Predictions of a model fitted to DFT for known or invented materials:

When the (111) surface of Ti16O31S [Fmm2] is calculated with ML-r2SCAN meta-GGA, the surface formation energy is 0.9 J m-2.